Rough figures, taken from calculations and perturbed at random

We ran approximate HSE06 on Zr on Hf's site next to a vacancy of O in m-HfO2 and found that its -1/-2 thermodynamic level (from VBM) is 5.45 eV.